Approximate values from a learned model for materials that may not exist (not calculations).

Task: estimate the ML-DFT (r2SCAN) result for a neutral cerium vacancy (V(Ce)) in CePd2Al2 in P2_1/m (Ce-rich growth conditions).
Answer: E_f 3.59 eV

Q: What does ML-r²SCAN+rVV10 give for a neutral sulfur vacancy (V(S)) in Ca2Hf3S8 in Pbam (S-rich growth conditions)?
A: The E_f is 4.10 eV.

Task: estimate the ML-DFT (r2SCAN) result for a neutral Ge vacancy in KGeH3 in P21/m (Ge-rich).
Answer: E_f 0.43 eV

Task: estimate the ML-DFT (r2SCAN) result for a neutral yttrium vacancy (V(Y)) in yttrium niobate in C2/c (Y-rich growth conditions).
Answer: E_f 15.05 eV

Q: What does ML-DFT (r2SCAN) give for a neutral Ir vacancy in LaTm3Ir4O12 in Im-3 (Ir-rich)?
A: The E_f is 0.11 eV.

Task: estimate the ML-r²SCAN+rVV10 result for a neutral Sn vacancy in GaSn4Te5 in Immm (Sn-rich).
Answer: E_f 0.04 eV

Q: What does ML-DFT (r2SCAN) give for a neutral N vacancy in Mg2NbN3 in Ama2 (N-rich)?
A: The E_f is 3.56 eV.

Q: What does ML-DFT (r2SCAN) give for a neutral oxygen vacancy (V(O)) in Ac4Al3O10 in I4/mmm (O-rich growth conditions)?
A: The E_f is 6.47 eV.

Q: What does ML-DFT (r2SCAN) give for a neutral Al vacancy in ScCuAuAl in F-43m (Al-rich)?
A: The E_f is 1.81 eV.

Q: What does ML-DFT (r2SCAN) give for a neutral rubidium vacancy (V(Rb)) in Rb3Hg3Cd in C2/m (Rb-rich growth conditions)?
A: The E_f is 1.17 eV.

Task: estimate the ML-hybrid DFT (HSE06) result for a neutral selenium vacancy (V(Se)) in SrAg2GeSe4 in I-4 (Se-rich growth conditions).
Answer: E_f 1.63 eV

Task: estimate the ML-DFT (r2SCAN) result for a neutral nitrogen vacancy (V(N)) in UZr3N4 in P2/c (N-rich growth conditions).
Answer: E_f 3.83 eV

Q: What does ML-DFT (r2SCAN) give for a neutral oxygen vacancy (V(O)) in Ca2LaNbO6 in C2/m (O-rich growth conditions)?
A: The E_f is 6.50 eV.

Q: What does ML-DFT (r2SCAN) give for a neutral Si vacancy in Si2O3S in P21 (Si-rich)?
A: The E_f is 10.86 eV.

Q: What does ML-r²SCAN+rVV10 give for a neutral tellurium vacancy (V(Te)) in NaSr3GaAs2Te2 in Pc (Te-rich growth conditions)?
A: The E_f is 4.36 eV.

Q: What does ML-DFT (r2SCAN) give for a neutral iron vacancy (V(Fe)) in Tc2FeBe16 in R3m (Fe-rich growth conditions)?
A: The E_f is 1.62 eV.

Task: estimate the ML-hybrid DFT (HSE06) result for a neutral oxygen vacancy (V(O)) in HgMg3Sb4O14 in R-3m (O-rich growth conditions).
Answer: E_f 2.88 eV

Task: estimate the ML-DFT (r2SCAN) result for a neutral bismuth vacancy (V(Bi)) in Bi4Sb3RhS10 in P2_13 (Bi-rich growth conditions).
Answer: E_f 1.53 eV

Task: estimate the ML-DFT (r2SCAN) result for a neutral radium vacancy (V(Ra)) in Ra8HfTi7O24 in I4mm (Ra-rich growth conditions).
Answer: E_f 8.72 eV

Task: estimate the ML-hybrid DFT (HSE06) result for a neutral oxygen vacancy (V(O)) in H3C7N3O4 in Pbcn (O-rich growth conditions).
Answer: E_f 1.62 eV

Q: What does ML-r²SCAN+rVV10 give for a neutral germanium vacancy (V(Ge)) in GeP2Te4 in R-3m (Ge-rich growth conditions)?
A: The E_f is 0.05 eV.

Task: estimate the ML-DFT (r2SCAN) result for a neutral indium vacancy (V(In)) in InPd3Be4 in P4/mmm (In-rich growth conditions).
Answer: E_f 0.53 eV

Q: What does ML-DFT (r2SCAN) give for a neutral Ba vacancy in BaNi3Al9 in R32 (Ba-rich)?
A: The E_f is 2.62 eV.

Task: estimate the ML-DFT (r2SCAN) result for a neutral rhodium vacancy (V(Rh)) in Y4RhCu3 in P4/mmm (Rh-rich growth conditions).
Answer: E_f 1.99 eV